Estimates for ideal, clean interfaces

[estimated r2SCAN+rVV10] film of tetragonal calcium hydride chloride (001) on PbFCl-type calcium hydride bromide (001): work of separation W_sep = 0.4 J/m2
[estimated r2SCAN+rVV10] Y(0001) on GeO2(0001) (quartz structure) (remark: this method failed a lab check: a work of adhesion's change between two substrates): work of separation W_sep = 3.2 J/m2
[estimated r2SCAN+rVV10] indium(101) on top of α-MoB-structured tungsten monoboride (112) (remark: this method has passed no lab check, and failed one on pairs that react): work of separation W_sep = 1.9 J/m2
[estimated r2SCAN+rVV10] Fm-3m Pt(100) on Fm-3m LaS(100): work of separation W_sep = 3.3 J/m2
[estimated r2SCAN+rVV10] film of trigonal tantalum hemicarbide (01-11) on hexagonal Ta2GaC(0001): work of separation W_sep = 5.2 J/m2
[estimated r2SCAN+rVV10] Fm-3m HgF2(100) on I4/mmm KrF2(101): work of separation W_sep = 0.4 J/m2
[estimated r2SCAN+rVV10] Al3Sc(111) on PbO(001) (litharge structure) (remark: this method failed a lab check: a work of adhesion's change between two substrates): work of separation W_sep = 0.5 J/m2
[estimated r2SCAN+rVV10] film of orthorhombic cobalt monoboride (110) on rhombohedral strontium nitride bromide (10-14) (remark: this method failed a lab check: work of separation): work of separation W_sep = 1.8 J/m2
[estimated r2SCAN+rVV10] film of cubic lanthanum tristannide (100) on rock-salt potassium iodide (110) (remark: this method failed a lab check: work of separation): work of separation W_sep = 0.4 J/m2
[estimated r2SCAN+rVV10] Im-3m V(100) on F-43m Li2AgSb(100) (remark: this method failed a lab check: work of separation): work of separation W_sep = 2 J/m2
[estimated r2SCAN+rVV10] P21/c Pd7Se2(001) on Im-3m Nb(110): work of separation W_sep = 4 J/m2
[estimated r2SCAN+rVV10] film of PbFCl-type barium hydride bromide (001) on cubic sodium fluoride (100): work of separation W_sep = 0.2 J/m2
[estimated r2SCAN+rVV10] film of cubic AuZn(111) on cubic LaMg(110): work of separation W_sep = 2.7 J/m2
[estimated r2SCAN+rVV10] film of cubic trimolybdenum silicide (100) on tetragonal titanium aluminide (101): work of separation W_sep = 4.1 J/m2
[estimated r2SCAN+rVV10] film of trigonal silver subfluoride (01-11) on tetragonal lead tetrafluoride (001) (remark: this method failed a lab check: work of separation): work of separation W_sep = 1.1 J/m2
[estimated r2SCAN+rVV10] film of orthorhombic scandium digermanide (021) on C49 zirconium disilicide (021): work of separation W_sep = 2.9 J/m2